Values estimated by a neural network for materials that may not exist.

With ML-HSE06+D3, we obtain for Tl2In3Se5Cl5 (space group P21/c) an estimated band gap of 2.56 eV.